Output of a DFT surrogate for possibly hypothetical materials (not calculations):

With ML-r2SCAN meta-GGA, we obtain for SnCu₂BaSe₄ [No. 152] (temp. 300 K) a Λ_median of heat-carrying phonons of 55 nm.